a film of Ti(0001) [P6_3/mmc] on MgSb2O6(101) [P4_2/mnm] was studied in ML-r2SCAN+rVV10 with HSE06 band edges (remark: this method failed a lab check), where its electron barrier equals -0.19 eV. Within ML-r2SCAN+rVV10 with HSE06 band edges, Pm-3m TiIr3(110) on Pm-3m TlCl(100) (remark: this method failed a lab check) is found to have an electron barrier of 0.38 eV. a film of CoSi(100) [P2_13] on BaMg2Bi2(0001) [P-3m1] was studied in ML-r2SCAN+rVV10 with HSE06 band edges (remark: this method failed a lab check), where its electron barrier equals 0.48 eV. Within ML-r2SCAN+rVV10 with HSE06 band edges, a film of YH2(111) [Fm-3m] on AlGaAs2(100) [P-4m2] [zincblende (110)] (remark: this method failed a lab check) is found to have an electron barrier of 0.75 eV. Within ML-r2SCAN+rVV10 with HSE06 band edges, Pm-3n Mo3Ge(110) on P63/mmc SrCuAs(0001), fit 2 (remark: this method failed a lab check) is found to have an electron barrier of 0.68 eV. Fm-3m NdSe(100) on C2/c PrNbO4(010) was studied in ML-r2SCAN+rVV10 with HSE06 band edges (remark: this method failed a lab check; 4f levels left out), where its electron barrier equals 0.36 eV. Within ML-r2SCAN+rVV10 with HSE06 band edges, Im-3m Li(100) on P63/mmc BaAgP(0001), fit 2 (remark: this method failed a lab check) is found to have an electron barrier of 0.66 eV. Within ML-r2SCAN+rVV10 with HSE06 band edges, P6/mmm MgB2(10-10) on Fm-3m CaO(100) (remark: this method failed a lab check) is found to have an electron barrier of 1.88 eV.